cubic Zr2Sc6S7 (Fm-3m, No. 225) / ML-r²SCAN / shear modulus G: 56 GPa
double-layer VMoS4 / ML-r2SCAN+rVV10 (remark: this method failed a lab check) / ideal work of separation: 0.367 J/m²
orthorhombic InLa3O6 (Cmc21, No. 36), germanium-on-oxygen substitution (Ge_O), growth conditions most conducive to defect formation / ML-r2SCAN with HSE06 band edges (remark: further charges may be stable) / E_form (EF at midgap): 3.04 eV
Ba3Al2N4 (C2/c) / ML-r²SCAN / predicted energy band gap: 1.93 eV